Estimates, from a fitted model

Columns: ML-estimated compression modulus [GPa]; ML-estimated enthalpy of formation ΔH_f [eV/atom]
Dy2Ti2S7: 90, -1.85
NbFe1.92Co0.08: 220, -0.14
K2.4Ag0.6SbO3: 29, -1.53
CeFeGa3: 90, -0.51
Li2Tb4BeSn3S14: 60, -1.49
In2Pd3Se6O18: 34, -1.02
AlN2: 270, -0.80
Sr2As: 39, -1.04